| compound | space group | method | predicted band gap [eV] |
|---|---|---|---|
| CsKPb2Sb8 | C2 | ML-HSE06 | 0.85 |